Crystal & Method & Remark & Work of separation [J/m²] \\
\hline
CaTiO$_{3}$(010) (Pnma) deposited on AlP(100) (F-43m), lattice match 2 & ML-r²SCAN+rVV10 & this method failed a lab check & 1.80 \\